Properties predicted by machine learning for materials that may not exist (not calculations):

Q: What does ML-r2SCAN give for LaRhSbO6 (P312)?
A: The K0 is 145 GPa.

Task: estimate the ML-HSE06 on a learned potential's paths result for aluminum vacancy hopping in PmAlO3 (P6_3/mmc) (ion charge: 2, path: the easiest).
Answer: migration barrier 2.42 eV